compound; space group; method; result
K5ScS5; No. 12; ML-r²SCAN+rVV10; cohesive energy Ec 3.61 eV/atom
IrAg2Au3; No. 11; ML-DFT (r2SCAN); cohesive energy per atom with spin-orbit coupling (SOC) 3.76 eV/atom